Approximate values from a learned model (not calculations):

Calculations on HfZr2Zn2Cu4O12 (space group P-1) with ML-r²SCAN+U (remark: without LO-TO splitting) yield a highest zone-center phonon frequency of 720 cm-1.
Calculations on Ba16Dy7YNb8O48 (space group I4mm) with ML-r2SCAN meta-GGA (remark: without LO-TO splitting) yield a highest zone-center phonon frequency of 819 cm-1.
Calculations on NaTlBr4 (space group P212121) with ML-r²SCAN+rVV10 (remark: without LO-TO splitting) yield a highest zone-center phonon frequency of 216 cm-1.
With ML-r2SCAN meta-GGA, we obtain for BeSr2(PO4)2 (space group Pmc2_1) (remark: without LO-TO splitting) a highest zone-center phonon frequency of 1192 cm-1.
With ML-r2SCAN meta-GGA, we obtain for Cu7Ni7Ag17SeF43 (space group P-1) (remark: without LO-TO splitting) a highest zone-center phonon frequency of 503 cm-1.
With ML-r²SCAN+rVV10, we obtain for Sr3In2As4 (space group C2/c) (remark: without LO-TO splitting) a highest zone-center phonon frequency of 221 cm-1.
Calculations on Ba2NiTeO6 (space group I4/m) with ML-r²SCAN+U (remark: without LO-TO splitting) yield a highest zone-center phonon frequency of 720 cm-1.
Calculations on CuAg3Ge4Te12 (space group P1) with ML-r²SCAN+rVV10 (remark: without LO-TO splitting) yield a highest zone-center phonon frequency of 232 cm-1.